Within an ML model of a dielectric-dependent hybrid+SOC, the Ba₀.₅Ca₀.₅TiO₃/KTaO₃ interface, coherently strained to (001)-oriented PrScO₃ (remark: this method failed a lab check) is found to have a hole barrier from the first layer into the second of 0.29 eV.
Within ML-r²SCAN+rVV10, monoclinic Si₆H₁₀Ba₂O₁₂P₂ (P2₁/m, #11) is found to have a formation energy of -1.83 eV/atom.